compound, symmetry, method, vibrational free energy (298 K) [meV/atom]
trigonal Y2Bi4S9, P-3c1, ML-r²SCAN+rVV10, -33
tetragonal SbTe, P4/nmm, ML-r2SCAN, -74
monoclinic Ni2MnBaF8, P21/c, ML-r²SCAN+U, 8
orthorhombic Ru2Mn3Mg3N2, Imm2, ML-r2SCAN, 16
triclinic CaBaAs2O7, P-1, ML-r2SCAN, 35
tetragonal HfS, P4/nmm, ML-r2SCAN, -18
orthorhombic Ti2PoO6, Pnma, ML-r2SCAN, 39
orthorhombic PbSeS, Ima2, ML-r2SCAN, -59
orthorhombic In4VTe3, Cmc21, ML-r²SCAN+rVV10, -67
Ta2Zn2InSb, I-42d, ML-r2SCAN, -30
cubic W4BaNiS8, F-43m, ML-r2SCAN, 3
hexagonal GaNa3K6Sb4, P63/mmc, ML-r²SCAN+rVV10, -57
trigonal GaVZr3Te4, P-3m1, ML-r²SCAN+rVV10, -36
monoclinic ScTa9O25, C2, ML-r²SCAN+U, 41
Gd2CuO4, P4/ncc, ML-r2SCAN, 21
C14H20CaO2, Pca21, ML-r2SCAN, 191
Hg6Ge2O7, C2/m, ML-r2SCAN, -8
GdBC3N6, Cc, ML-r2SCAN, 99
SrGeN2, Pna21, ML-r2SCAN, 35
Zr2Cu2Sb4S13, Cc, ML-r²SCAN+rVV10, -16
tetragonal PdMoZrHf, P4/mmm, ML-r2SCAN, -34
Rb2CdSnS4, C2/c, ML-r2SCAN, -42
cubic Ga4InAgS8, F-43m, ML-r2SCAN, -8
orthorhombic NbBe2Sb3, Cmc21, ML-r2SCAN, 0